# ML estimates for materials that may not exist (not calculations)

We ran ML-r2SCAN with HSE06's shift on a-As11Sb65Te24 (remark: a learned potential made the glass; this method failed a lab check) and found that its estimated Tauc gap is 0.27 eV. We ran ML-r2SCAN with HSE06's shift on a-Hf0.67Zr0.19Al0.14O1.93 (remark: a learned potential made the glass; this method failed a lab check) and found that its estimated Tauc gap is 5.38 eV. We ran ML-r2SCAN with HSE06's shift on a-Zn0.74W0.12Mg0.1Si0.04O1.28 (remark: a learned potential made the glass; this method failed a lab check) and found that its estimated Tauc gap is 3.35 eV. When a-Si0.69B0.27Al0.04OxNy (N/(N+O) = 0.54) is calculated with ML-r2SCAN with HSE06's shift (remark: a learned potential made the glass; this method failed a lab check), the estimated Tauc gap is 4.99 eV. We ran ML-r2SCAN with HSE06's shift on amorphous Al51Li26Si13P10 oxide (remark: a learned potential made the glass; this method failed a lab check) and found that its estimated Tauc gap is 6.18 eV. We ran ML-r2SCAN with HSE06's shift on a-La0.73Zr0.17Ge0.1O1.635 (remark: a learned potential made the glass; this method failed a lab check) and found that its estimated Tauc gap is 5.10 eV. We ran ML-r2SCAN with HSE06's shift on a-Ge24Mg16S60 (remark: a learned potential made the glass; this method failed a lab check) and found that its estimated Tauc gap is 2.67 eV. We ran ML-r2SCAN with HSE06's shift on a-Y0.65B0.17Ge0.09Si0.09O1.59 (remark: a learned potential made the glass; this method failed a lab check) and found that its estimated Tauc gap is 5.62 eV. We ran ML-r2SCAN with HSE06's shift on amorphous Ta81Zr11La8 oxide (remark: a learned potential made the glass; this method failed a lab check) and found that its estimated Tauc gap is 4.72 eV. We ran ML-r2SCAN with HSE06's shift on a-As18Se68Te14 (remark: a learned potential made the glass; this method failed a lab check) and found that its estimated Tauc gap is 1.18 eV. When a-Al0.63B0.37OxNy (N/(N+O) = 0.5) is calculated with ML-r2SCAN with HSE06's shift (remark: a learned potential made the glass; this method failed a lab check), the estimated Tauc gap is 4.80 eV. We ran ML-r2SCAN with HSE06's shift on a-La0.35Pb0.31Hf0.27Si0.07O1.515 (remark: a learned potential made the glass; this method failed a lab check) and found that its estimated Tauc gap is 3.33 eV. We ran ML-r2SCAN with HSE06's shift on a-Sr23Te77 (remark: a learned potential made the glass; this method failed a lab check) and found that its estimated Tauc gap is 1.08 eV. We ran ML-r2SCAN with HSE06's shift on a-Nb0.38Ti0.32Ta0.3O2.34 (remark: a learned potential made the glass; this method failed a lab check) and found that its estimated Tauc gap is 4.18 eV. We ran ML-r2SCAN with HSE06's shift on a-Mg32S25Te43 (remark: a learned potential made the glass; this method failed a lab check) and found that its estimated Tauc gap is 1.49 eV. We ran ML-r2SCAN with HSE06's shift on a-Hf0.73Si0.21Al0.06OxNy (N/(N+O) = 0.48) (remark: a learned potential made the glass; this method failed a lab check) and found that its estimated Tauc gap is 3.57 eV. When amorphous Sr51Zr33Si16 oxynitride with 60% N is calculated with ML-r2SCAN with HSE06's shift (remark: a learned potential made the glass; this method failed a lab check), the estimated Tauc gap is 3.04 eV. We ran ML-r2SCAN with HSE06's shift on a-Al0.54Mg0.31Si0.15O1.42 (remark: a learned potential made the glass; this method failed a lab check) and found that its estimated Tauc gap is 5.36 eV. We ran ML-r2SCAN with HSE06's shift on amorphous Y72P28 oxide (remark: a learned potential made the glass; this method failed a lab check) and found that its estimated Tauc gap is 5.98 eV. When a-Ti0.63Al0.37O1.815 is calculated with ML-r2SCAN with HSE06's shift (remark: a learned potential made the glass; this method failed a lab check), the estimated Tauc gap is 4.12 eV. We ran ML-r2SCAN with HSE06's shift on a-Zn0.73Zr0.27OxNy (N/(N+O) = 0.16) (remark: a learned potential made the glass; this method failed a lab check) and found that its estimated Tauc gap is 2.96 eV. We ran ML-r2SCAN with HSE06's shift on amorphous S26B22Se52 (remark: a learned potential made the glass; this method failed a lab check) and found that its estimated Tauc gap is 2.03 eV. We ran ML-r2SCAN with HSE06's shift on a-Zr0.72Ta0.16Ti0.12O2.08 (remark: a learned potential made the glass; this method failed a lab check) and found that its estimated Tauc gap is 4.53 eV. We ran ML-r2SCAN with HSE06's shift on a-Ta0.88Hf0.08Bi0.04O2.42 (remark: a learned potential made the glass; this method failed a lab check) and found that its estimated Tauc gap is 4.62 eV. When a-Si0.46B0.22Hf0.18La0.14OxNy (N/(N+O) = 0.17) is calculated with ML-r2SCAN with HSE06's shift (remark: a learned potential made the glass; this method failed a lab check), the estimated Tauc gap is 5.12 eV. When amorphous B26.4P6.5Ta3.2O63.9 is calculated with ML-r2SCAN with HSE06's shift (remark: a learned potential made the glass; this method failed a lab check), the estimated Tauc gap is 5.62 eV. We ran ML-r2SCAN with HSE06's shift on amorphous Nb44Hf40Y16 oxide (remark: a learned potential made the glass; this method failed a lab check) and found that its estimated Tauc gap is 4.36 eV. When amorphous Ge23Si4S37Te36 is calculated with ML-r2SCAN with HSE06's shift (remark: a learned potential made the glass; this method failed a lab check), the estimated Tauc gap is 0.93 eV. We ran ML-r2SCAN with HSE06's shift on a-Al0.42La0.37Y0.14Hf0.07O1.535 (remark: a learned potential made the glass; this method failed a lab check) and found that its estimated Tauc gap is 5.66 eV. When amorphous Ge30Se23As7Te40 is calculated with ML-r2SCAN with HSE06's shift (remark: a learned potential made the glass; this method failed a lab check), the estimated Tauc gap is 0.76 eV. We ran ML-r2SCAN with HSE06's shift on a-Ge24Sb11Te65 (remark: a learned potential made the glass; this method failed a lab check) and found that its estimated Tauc gap is 0.52 eV. When a-Si0.89B0.06Al0.05OxNy (N/(N+O) = 0.63) is calculated with ML-r2SCAN with HSE06's shift (remark: a learned potential made the glass; this method failed a lab check), the estimated Tauc gap is 4.89 eV.